Wherever a method is named below, the value is a machine-learned estimate of what it would give, not a calculation or measurement. Some random noise has been added.

The ML-estimated r2SCAN meta-GGA number for the segregation energy (energy change on moving the dopant from inside the semiconductor to its most stable interface site) of a single Bi atom replacing Si at the plane of contact between amorphous silica and SiGe3(001) (remark: an idealized interface; a learned potential made the glass) is -0.41 eV.
The ML-estimated r2SCAN meta-GGA functional places the energy of segregation (dopant at the optimal interface site minus dopant in the semiconductor) for Cu at an interstitial site placed at the FeCo2Si-on-silicon(110) interface (remark: an idealized interface) at -2.1 eV.
We report the ML-estimated r2SCAN meta-GGA segregation energy (negative when the best interface site is more stable than a site inside the semiconductor) for the molybdenum/germanium(110) heterointerface hosting a single Mo interstitial (remark: an idealized interface) as -3.8 eV.
The ML-estimated r2SCAN meta-GGA result for the dopant segregation energy of the Sc interstitial located at the SiGe(001)/trinickel silicide boundary (remark: an idealized interface) is -3.1 eV.
Here the solute segregation energy (energy with the dopant at its preferred interface site less that with it in the semiconductor) for a single Cl interstitial at the interface of Be5Au on silicon(001) (remark: an idealized interface) is given by ML-estimated r2SCAN meta-GGA as -3.9 eV.
ML-estimated r2SCAN meta-GGA interface segregation energy for one Al atom in place of a host Ge atom at the iridium/germanium(001) interface (remark: an idealized interface): about -1.0 eV.
The ML-estimated r2SCAN meta-GGA data give the bulk-to-interface segregation energy for Li at an interstitial site placed at the NbIr-on-silicon(110) interface (remark: an idealized interface) as about -0.62 eV.
The ML-estimated r2SCAN meta-GGA result for the dopant segregation energy of F at an interstitial site at the plane of contact between niobium monoboride and germanium(111) (remark: an idealized interface) is -1.6 eV.
The ML-estimated r2SCAN meta-GGA value of the dopant segregation energy for an extra Ru atom between lattice sites at the interface between amorphous Al0.6Ti0.4O1.7 and silicon(001) (remark: an idealized interface; a learned potential made the glass) is about -1.1 eV.
What does ML-estimated r2SCAN meta-GGA give for the bulk-to-interface segregation energy of an extra Li atom between lattice sites in the interfacial region of amorphous Lu0.8Ti0.2O1.6/silicon(001) (remark: an idealized interface; a learned potential made the glass)? -1.5 eV.
The interface segregation energy (lowest-energy interface site minus semiconductor bulk site) obtained with ML-estimated r2SCAN meta-GGA for the palladium monogermanide (MnP type)/germanium(111) heterointerface hosting an interstitial H atom (remark: an idealized interface) is about -1.6 eV.
The ML-estimated r2SCAN meta-GGA prediction for the bulk-to-interface segregation energy of an interface between ZrNi2Si2 and silicon(001) containing a single S atom replacing Si (remark: an idealized interface) is about -2.49 eV.
If ML-estimated r2SCAN meta-GGA is used for the Mg-on-Si substitution sitting between the V3Ge (relaxed from COD 1538974) film and the SiGe(110) surface (remark: an idealized interface), the resulting best-site segregation energy is about -1.56 eV.
For the segregation energy (best interface site versus semiconductor bulk, negative values favour pile-up) for an interstitial Pt atom at the interface of silicon(111) with an overlayer of ScPd3 (remark: an idealized interface), the ML-estimated r2SCAN meta-GGA value is about -2.7 eV.
